Machine-learning estimates for possibly hypothetical materials

ML-r2SCAN+rVV10 run on orthorhombic antimony (space group Cmce), Ru as a dilute alloying solute finished: heat of solution from its element = 1.00 eV
ML-HSE06 run on rhombohedral zinc sulfide (space group R3m), Cr-on-Zn substitution (remark: further charges may be stable) finished: transition level above valence band (0/-1) = 2.70 eV
ML-r2SCAN run on monoclinic Ba₃Sn₂N₂(010) surface (space group P2₁/m) finished: work function = 2.75 eV
ML-r2SCAN run on orthorhombic Mn₃CuPo₄(010) surface (space group Pccm) finished: surface energy = 0.16 J/m2
ML-HSE06 run on cubic TlAg₃HfS₄ (space group P4̄3m) finished: electronic permittivity = 4.94
ML-r2SCAN run on orthorhombic Ac₃GaO₆(100) surface (space group Cmc2₁) finished: ionization energy = 3.85 eV
ML-HSE06+SOC run on In0.8125Al0.1875P/Al0.375Ga0.625As0.75P0.25 on InP(001) (remark: this method failed a lab check) finished: hole barrier from the first layer into the second = -0.42 eV
ML-HSE06 run on a-Si₀.₇₃Al₀.₂₇O₁.₆₂N₀.₁₆ (remark: a learned potential made the glass) finished: estimated gap with tail states = 5.22 eV
ML-HSE06 run on cubic Rb₂LiIrF₆ (space group Fm3̄m) finished: estimated band gap = 4.59 eV
ML-r2SCAN with HSE06 band edges run on monoclinic In₂Ga₃N₅ (space group P2₁), Ga vacancy (remark: further charges may be stable) finished: transition level above valence band (+1/0) = 1.43 eV
ML-r2SCAN+rVV10 run on Fm-3m Cs2SnCl6(110) on P-4m2 AlInP2(112) [zincblende (110)] (remark: this method failed a lab check) finished: work of separation = 0.37 J/m²
ML-PBEsol run on orthorhombic YMgNi₂In₄ (space group Amm2), neutral Ni vacancy, in the nickel-rich limit finished: formation energy = 0.72 eV